Surrogate-model predictions

Q: What does ML-predicted HSE06 give for a Lu_Hf-Lu_Hf pair in hafnium dioxide (Pca2_1)?
A: The binding energy (positive if they attract) (Lu_Hf(0) + Lu_Hf(+1) → Lu_Hf–Lu_Hf(+1)) is 0.75 eV.

Task: estimate the surrogate HSE06 result for Ni migration by the interstitial mechanism in Al2O3 (R-3c) (corundum, charge +1).
Answer: migration barrier 2.01 eV

Task: estimate the ML-r2SCAN result for migration of the S interstitial in wurtzite gallium(III) nitride (P6_3mc) (-2 charge state).
Answer: migration barrier 1.5 eV

Q: What does ML-HSE06 give for migration of the Zr interstitial in 4H-silicon carbide (P6_3mc) (+2 charge state)?
A: The migration barrier is 2.28 eV.

Task: estimate the estimated HSE06 result for interstitial C next to interstitial O in wurtzite AlN (P63mc) (remark: shallow levels aren't counted).
Answer: transition level above valence band (0/-2) 3.67 eV

Q: What does ML-estimated HSE06 give for a S_O-Fe_i pair in monoclinic gallia?
A: The binding energy (positive if they attract) (S_O(0) + Fe_i(+1) → S_O–Fe_i(+1)) is -0.01 eV.

Q: What does ML-HSE06 give for a V_O-F_i pair in monoclinic zirconium oxide?
A: The binding energy (positive if they attract) (v_O(+2) + F_i(0) → v_O–F_i(+2)) is 0.87 eV.